{"formula": "Cd(0001) on MoO2(010) (tugarinovite structure)", "xc": "ML-r²SCAN+rVV10", "remark": "this method failed a lab check", "work of adhesion (capped at twice the metal surface energy) [J m-2]": 0.6}
{"formula": "Al(111) bonded to N-terminated Ti3AlN(111) (antiperovskite type)", "xc": "ML-r²SCAN+rVV10", "remark": "this method failed a lab check", "work of adhesion (capped at twice the metal surface energy) [J m-2]": 2.0}
{"formula": "W(110) bonded to Mo-terminated SrMoO3(001) (cubic perovskite type)", "xc": "ML-r²SCAN+rVV10", "remark": "this method failed a lab check", "work of adhesion (capped at twice the metal surface energy) [J m-2]": 3.5}
{"formula": "V(110) bonded to AlN(11−20) (wurtzite type)", "xc": "ML-r²SCAN+rVV10", "remark": "this method failed a lab check", "work of adhesion (capped at twice the metal surface energy) [J m-2]": 3.0}
{"formula": "Al(111) bonded to TiSi(001) (FeB type)", "xc": "ML-r²SCAN+rVV10", "remark": "this method failed a lab check", "work of adhesion (capped at twice the metal surface energy) [J m-2]": 2.1}
{"formula": "V(110) bonded to PdCoO2(01−11) (delafossite type)", "xc": "ML-r²SCAN+rVV10", "remark": "this method failed a lab check", "work of adhesion (capped at twice the metal surface energy) [J m-2]": 4.6}
{"formula": "Na(110) on TiO2(101) (anatase structure)", "xc": "ML-r²SCAN+rVV10", "remark": "this method failed a lab check", "work of adhesion (capped at twice the metal surface energy) [J m-2]": 0.5}
{"formula": "Pt3Sn(111) bonded to Ga2O3(100) (β-gallia structure)", "xc": "ML-r²SCAN+rVV10", "remark": "this method failed a lab check", "work of adhesion (capped at twice the metal surface energy) [J m-2]": 0.7}
{"formula": "Mo(110) bonded to TiSi2(001) (C49 structure)", "xc": "ML-r²SCAN+rVV10", "remark": "this method failed a lab check", "work of adhesion (capped at twice the metal surface energy) [J m-2]": 4.4}
{"formula": "Ir(111) bonded to VB(111) (CrB type)", "xc": "ML-r²SCAN+rVV10", "remark": "this method failed a lab check", "work of adhesion (capped at twice the metal surface energy) [J m-2]": 5}
{"formula": "Cu(001) bonded to Si3N4(10−10) (α-silicon nitride structure)", "xc": "ML-r²SCAN+rVV10", "remark": "this method failed a lab check", "work of adhesion (capped at twice the metal surface energy) [J m-2]": 2.1}
{"formula": "Ni(001) bonded to V2C(111) (ζ-Fe2N type)", "xc": "ML-r²SCAN+rVV10", "remark": "this method failed a lab check", "work of adhesion (capped at twice the metal surface energy) [J m-2]": 4.3}
{"formula": "NiAl(110) bonded to TaN(001) (rock salt structure)", "xc": "ML-r²SCAN+rVV10", "remark": "this method failed a lab check", "work of adhesion (capped at twice the metal surface energy) [J m-2]": 2.5}
{"formula": "Cr(110) on ZnAl2O4(001) (spinel structure)", "xc": "ML-r²SCAN+rVV10", "remark": "this method failed a lab check", "work of adhesion (capped at twice the metal surface energy) [J m-2]": 1.4}
{"formula": "La(001) bonded to Na2O(110) (antifluorite type)", "xc": "ML-r²SCAN+rVV10", "remark": "this method failed a lab check", "work of adhesion (capped at twice the metal surface energy) [J m-2]": 1.3}
{"formula": "Ti(0001) bonded to Ni2Si(101) (Co2Si type)", "xc": "ML-r²SCAN+rVV10", "remark": "this method failed a lab check", "work of adhesion (capped at twice the metal surface energy) [J m-2]": 4.9}
{"formula": "Ga(010) bonded to VB(101) (CrB type)", "xc": "ML-r²SCAN+rVV10", "remark": "this method failed a lab check", "work of adhesion (capped at twice the metal surface energy) [J m-2]": 2.7}
{"formula": "Mo(110) on Ta-ended Ta2N(0001) (ε-Fe2N structure)", "xc": "ML-r²SCAN+rVV10", "remark": "this method failed a lab check", "work of adhesion (capped at twice the metal surface energy) [J m-2]": 6}
{"formula": "Fe(110) bonded to CaSnO3(001) (orthorhombic perovskite type)", "xc": "ML-r²SCAN+rVV10", "remark": "this method failed a lab check", "work of adhesion (capped at twice the metal surface energy) [J m-2]": 2.6}
{"formula": "CuZn(110) bonded to Ca-terminated CaTiO3(010) (orthorhombic perovskite type)", "xc": "ML-r²SCAN+rVV10", "remark": "this method failed a lab check", "work of adhesion (capped at twice the metal surface energy) [J m-2]": 0.9}
{"formula": "TiN(001) bonded to LaScO3(100) (orthorhombic perovskite type)", "xc": "ML-r²SCAN+rVV10", "remark": "this method failed a lab check", "work of adhesion (capped at twice the metal surface energy) [J m-2]": 1.2}
{"formula": "CuZn(110) on HfSi(111) (FeB structure)", "xc": "ML-r²SCAN+rVV10", "remark": "this method failed a lab check", "work of adhesion (capped at twice the metal surface energy) [J m-2]": 2.8}
{"formula": "Cd(0001) bonded to CoSi(001) (FeSi type)", "xc": "ML-r²SCAN+rVV10", "remark": "this method failed a lab check", "work of adhesion (capped at twice the metal surface energy) [J m-2]": 0.9}
{"formula": "La(111) bonded to VB(111) (CrB type)", "xc": "ML-r²SCAN+rVV10", "remark": "this method failed a lab check", "work of adhesion (capped at twice the metal surface energy) [J m-2]": 1.7}